Output of a DFT surrogate for known or invented materials

formula, symmetry, functional, interband ε2 (0.5 eV)
ZnPt4Fe2Ge, #123, ML-r2SCAN, 33.1
Rh5Ga2Al7Y2, #71, ML-r2SCAN, 76
Cu4Pt2Ni, #166, ML-r2SCAN, 86
RhTi2Si2, #127, ML-r2SCAN, 28.4
Zn3RuLi3Si2, #189, ML-r2SCAN, 47
AgCo3Ti8, #123, ML-r2SCAN, 51
Ba6Sb2NSe, #14, ML-r2SCAN+rVV10, 6.1
Pt3K2Ge4, #139, ML-r2SCAN+rVV10, 32.7
La3Pt8Ge, R3m, ML-r2SCAN, 64
Zr2Pd2Ir3, Cmcm, ML-r2SCAN, 67
InRh3Ti2, #164, ML-r2SCAN, 60
Ni3Co2FeBaGe2, #115, ML-r2SCAN, 46
CuCo3YLa3Ca2, #139, ML-r2SCAN, 57
Ru2ZnBaAs2, #99, ML-r2SCAN, 12.2
Ca3PrGe, #40, ML-r2SCAN, 37.0
SnGa5Rh6, #65, ML-r2SCAN, 25.6
Y2Pd6S, Fm-3m, ML-r2SCAN, 54
Rh3TcAl2Zr2Sr2, #225, ML-r2SCAN, 53
Zn5Nb, #65, ML-r2SCAN, 21.5
CdSnO5As, #89, ML-r2SCAN, 2.15
Hf3SeO, Cmcm, ML-r2SCAN, 39.6
Pt6AgCu5, Cmmm, ML-r2SCAN, 79
TiBi2Ba2, #12, ML-r2SCAN, 9.4
Ni2CoB4, #71, ML-r2SCAN, 39.6
BiPt6Ti, #123, ML-r2SCAN, 36.5
RuSc2B6, #55, ML-r2SCAN, 17.0
Ba8Sn6Bi5Sb8, Amm2, ML-r2SCAN+rVV10, 29.5
Ni2Li, #164, ML-r2SCAN, 62
Mo5Nb4, #164, ML-r2SCAN, 61
Ni6Ca2P3, #189, ML-r2SCAN, 52
Nb2TaBe3N6, #12, ML-r2SCAN, 12.5
Mg5RuZn4, P4/mmm, ML-r2SCAN, 105